Surrogate-model predictions

Within estimated r2SCAN+rVV10, hexagonal PtSb(10-11)/cubic Fe(100) is found to have a work of separation of 2.98 J/m2.

Within estimated r2SCAN+rVV10, hexagonal NiAs(10-11)/hexagonal Hf(0001) is found to have a work of separation of 4.01 J/m2.